A fitted model's guesses for materials that may not exist

compound, symmetry, method, remark, result
"a-Si–Ti–Al–O (27.6 at.% Si, 4.4 at.% Ti, 1.7 at.% Al and 66.4 at.% O)", -, ML-DFT (r2SCAN), a learned potential made the glass, form. energy -2.95 eV/atom
MgZnO (Mg content 12.5%)/InAlN (In content 12.5%) heterostructure on a (0001) GaN substrate, -, ML-HSE06 with spin–orbit coupling, this method failed a lab check, VBO (Mg0.125Zn0.875O − In0.125Al0.875N) 0.43 eV
intermetallic Sr3YIr8, R3m, ML-DFT (r2SCAN), -, electrical resistivity at 300 K 107 μΩ cm
CoCrO4 (cobalt chromate), P622, ML-r²SCAN+U, without LO-TO splitting, ω_max(Γ) 959 cm-1